Neural-network predictions

When KHfF5 (No. 64) is calculated with ML-r2SCAN, the optical dielectric constant is 2.24.
When ZnCrO4 (No. 2) (temperature: 300) is calculated with ML-r2SCAN, the direction-averaged phonon thermal conductivity of the isotopically pure crystal at 300 K from the Boltzmann transport equation with r2SCAN is 1.55 W/mK.
When amorphous W47Zr36Al11Y6 oxide is calculated with ML-r2SCAN (remark: a learned potential made the glass), the ε_s is 13.1.
We ran ML-r2SCAN+U on Sr7Cu8MnO16 (I-4m2) and found that its predicted energy band gap is 0.55 eV.
When Ru2B3 on 4H-SiC(0001) is calculated with ML-r2SCAN with HSE06 band edges (remark: this method failed a lab check), the electron barrier height is 1.36 eV.
We ran ML-r2SCAN on Sr2Pd3GaGe4 (No. 115) and found that its shear modulus is 30.2 GPa.
When Zn12H24SrCl2N6O7 (No. 5) is calculated with ML-HSE06, the predicted energy band gap is 4.11 eV.
We ran ML-r2SCAN+rVV10 on ordered Hf0.5Zr0.5Rh (No. 166) and found that its bulk modulus B_0 is 179 GPa.